amorphous Zr60Ni30B10 oxynitride with 38% N by ML-r2SCAN with HSE06's shift (remark: a learned potential made the glass; this method failed a lab check) -> estimated E_Tauc 3.19 eV
amorphous Sr0.6Be0.4O1 on Ge by ML-r2SCAN with hybrid band edges (remark: a learned potential made the glass; this method failed a lab check) -> conduction band offset (Sr₀.₆Be₀.₄O₁ relative to Ge) 2.40 eV
orthorhombic K₉Mg₆TlAsF₂₅ (Pnma) by ML-r²SCAN -> me* 5.5 m₀
Ag, single sulfur impurity atom by ML-r²SCAN -> solution enthalpy referenced to the pure solute element 0.40 eV
Ba0.5Pb0.5TiO3/NaNb0.75Sb0.25O3 on NaTaO3(001) by an ML model of a dielectric-dependent hybrid + SOC (remark: this method failed a lab check) -> valence band offset ΔEv (positive if lower in NaNb₀.₇₅Sb₀.₂₅O₃) 1.48 eV
amorphous Sr₀.₀₉Se₀.₂S₀.₇₁ by ML-r2SCAN+rVV10 (remark: a learned potential made the glass) -> Young's modulus (Y) 13.0 GPa
monoclinic K₃LaF₆ (P2₁/c) by ML-HSE06 -> high-frequency dielectric constant 1.93
hexagonal Ti₃Co₂Sn₃ (P6̄2m) by ML-r²SCAN -> enthalpy of formation -0.29 eV per atom
ZnNb2Te4 (F-43m) by ML-r2SCAN+rVV10 -> bulk modulus 71 GPa
GaNa2O5 (Cmc21), (100) surface by ML-r²SCAN -> γ_surf 0.43 J/m^2
1L-ZrSe₂/Ti₂CCl₂ interface by ML-r2SCAN+rVV10 -> energy per unit area to separate the interface into unrelaxed slabs 0.24 J/m^2
rhombohedral CsSeH (R3m) by ML-HSE06 -> estimated E_gap 3.73 eV
1L-α-In₂Se₃ (octahedral In down)/Pd(100) interface by ML-r2SCAN+rVV10 with HSE06 band edges (remark: this method failed a lab check) -> Schottky barrier to the conduction band -0.15 eV
β-AlIn0.25Ga0.75O3/β-Al0.25In0.25Ga1.5O3 on β-Al0.75Ga1.25O3(010) by an ML model of a dielectric-dependent hybrid + SOC (remark: this method failed a lab check) -> valence band offset ΔEv (positive if lower in β-Al₀.₂₅In₀.₂₅Ga₁.₅O₃) -0.10 eV
KYTiO4 (Cm) by ML-r²SCAN -> total (electronic + ionic) dielectric constant 24.4
1L-PdSe₂/Pt(111) interface by ML-r2SCAN+rVV10 with HSE06 band edges (remark: this method failed a lab check) -> Schottky barrier to the conduction band 1.05 eV